## HfAg$_2$S$_3$ in No. 64
ML-r2SCAN meta-GGA results
vib. free energy (1000 K): -443 meV per atom

## BeSrO$_2$ in No. 152
ML-r2SCAN meta-GGA results
vib. free energy (1000 K): -181 meV per atom